compound & symmetry & case & functional & remark & acceptor level (0/−) above E$_v$ [eV] \\
\hline
bismuth iron molybdate & Pm & La incorporated on the Bi sublattice (La$_{\mathrm{Bi}}$) & ML-hybrid DFT (HSE06) & further charges may be stable & 3.12 \\
BiO$_3$Y & R3c & Fe incorporated on the Y sublattice (Fe$_{\mathrm{Y}}$) & ML-r2SCAN with HSE06 band edges & further charges may be stable & 2.97 \\
tin(II) oxide carbodiimide & Pccn & In incorporated on the Sn sublattice (In$_{\mathrm{Sn}}$) & ML-hybrid DFT (HSE06) & further charges may be stable & 0.36 \\
Sr2BiV3O11 & P-1 & interstitial H & ML-r2SCAN with HSE06 band edges & further charges may be stable & 3.83 \\
Ag$_2$BaO$_2$ & I4$_1$/amd & N incorporated on the O sublattice (N$_{\mathrm{O}}$) & ML-r2SCAN with HSE06 band edges & further charges may be stable & 1.51 \\
BiO$_9$Sb$_3$ & P2$_1$/m & W incorporated on the Sb sublattice (W$_{\mathrm{Sb}}$) & ML-hybrid DFT (HSE06) & further charges may be stable & 3.58 \\
Al$_2$LiMg$_2$PTe$_4$ & C2 & P vacancy (V$_{\mathrm{P}}$) & ML-DD-RSH-CAM & further charges may be stable & 2.01 \\
Ag$_2$CdGeS$_2$Te$_2$ & C2 & Ge vacancy (V$_{\mathrm{Ge}}$) & ML-r2SCAN+rVV10 with HSE06 band edges & further charges may be stable & 0.85 \\
Zn4Te3Se & P-43m & Nb on Te's site & ML-hybrid DFT (HSE06) & further charges may be stable & 0.98 \\
C$_{30}$H$_{28}$N$_2$NiS$_4$ & P$\bar{1}$ & B incorporated on the N sublattice (B$_{\mathrm{N}}$) & ML-r2SCAN with HSE06 band edges & further charges may be stable & 2.18 \\
scandium sesquiselenide & C2/m & As incorporated on the Se sublattice (As$_{\mathrm{Se}}$) & ML-r2SCAN with HSE06 band edges & further charges may be stable & 0.36 \\
HO$_8$P$_2$RbZn$_2$ & P$\bar{1}$ & vanadium incorporated on the Zn sublattice & ML-hybrid DFT (HSE06) & further charges may be stable & 5.97 \\